Machine-learning estimates, not calculations

With ML-predicted HSE06, we obtain for the Mn_Al-Si_N complex in wurtzite AlN (P63mc) a binding energy for Mn_Al(-1) + Si_N(-1) → Mn_Al–Si_N(-2) of -0.26 eV.

With ML-HSE06, we obtain for W at a site normally held by B next to one Zn atom in place of a host B atom in cubic BN (remark: shallow levels aren't counted) a transition level for +1/0 relative to the VBM of 3.19 eV.